Estimates, from a fitted model

ML-estimated band gap [eV]
gadolinium lanthanum sulfide (Gd3LaS6) = 2.18
cubic Rb2SnCl3I3 (Fm-3m, No. 225) = 1.92
Ge0.75Si0.25S2 = 3.42
AgTl2AsSe4 = 1.14
potassium neodymium gallium sulfide (KNdGa4S8) = 3.15
Bi2TeS2 = 0.33
Gd2.96Y0.04Si2S8Br = 3.04
SrCdSnS4 = 2.63
Na0.021Cu0.399Se3S2 = 1.52
TeS (Fm-3m) = 1.22
SnHg6Bi4Br6 = 1.37
HNdMo2O8 = 3.77
Ge0.2Sn0.8O2 = 3.82
CsSr2Nb2.88Ir0.12O10 = 3.03
BaPr2NiS5 = 1.25
Cd3S0.4Se1.6Br2 = 2.34
EuHgGe0.1Sn0.9S4 (Ama2) = 2.15
zinc manganese telluride (Zn0.85Mn0.15Te) = 2.28
Ba3Sc4SO12 = 4.81
Rb3Y0.99Ce0.01P2O8 = 7.37
In1.8Cu0.15Se2.85 = 1.31
Li2TeSO6 = 4.82
Cs4(ZrSe5)3 = 1.79
nickel iron oxide (Ni0.99Fe0.01O) = 3.76
Ge0.4Te0.2Pb0.8Se0.6 = 0.49
CeAs3ZnGe = 0.59
Te0.18H4C5.82SBrNO4 (P21/c) = 2.35
triclinic cadmium aluminum indium oxide (Cd6Al4In14O33) (P-1, No. 2) = 3.05
ruthenium zinc telluride (RuZn5Te8) = 0.75
calcium strontium oxide (Ca0.92Sr0.08O6) = 2.08
Ca3B2Sb4 = 0.91
Ca2.89Nd1.11Bi3 = 0.17